Estimated by a model fitted to DFT

Within ML-estimated r2SCAN+rVV10, hexagonal WC (11-20) on top of cubic TbHg (111) is found to have a W_sep of 3.38 J/m².
Within ML-estimated r2SCAN+rVV10, tetragonal CoSn2 (110) on top of olivine-type BeAl2O4 (100) (remark: this method failed a lab check: work of separation) is found to have a W_sep of 1.53 J/m².
Within ML-estimated r2SCAN+rVV10, cubic Mo3Si (100) on top of rock-salt SrPo (100) (remark: this method failed a lab check: work of separation) is found to have a W_sep of 1.69 J/m².
fcc Cu (110) on top of trigonal HfSe2 (0001) was studied in ML-estimated r2SCAN+rVV10 (remark: this method failed a lab check: work of separation), where its W_sep equals 0.99 J/m².
the layered boron nitride-type BN (0001)–Mg (0001) interface was studied in ML-estimated r2SCAN+rVV10 (remark: this method failed its lab check), where its W_sep equals 0.23 J/m².
Within ML-estimated r2SCAN+rVV10, orthorhombic Zr3AlN (001) on top of face-centered cubic Ag (111) is found to have a W_sep of 2.34 J/m².
Within ML-estimated r2SCAN+rVV10, Fd-3m LaMg2(111) on P63mc CdBr2(0001) [4H polytype] (remark: this method failed a lab check: work of separation) is found to have a W_sep of 0.83 J/m².
Within ML-estimated r2SCAN+rVV10, trigonal Te (10-10) on top of palmierite-type Ba3V2O8 (01-15) is found to have a W_sep of 0.32 J/m².
P63/mmc Ti(0001) on P6222 TaGe2(10-10) was studied in ML-estimated r2SCAN+rVV10, where its W_sep equals 4.33 J/m².
Within ML-estimated r2SCAN+rVV10, P-4m2 AlGaAs2(100) [zincblende (110)] on I-4 ZnIn2Se4(100) is found to have a W_sep of 0.62 J/m².
Within ML-estimated r2SCAN+rVV10, Pm-3m NdZn(110) on P6322 Ni3N(11-21) is found to have a W_sep of 3.32 J/m².
Within ML-estimated r2SCAN+rVV10, rock-salt PaN (100) on top of orthorhombic CuTe (001) is found to have a W_sep of 1.54 J/m².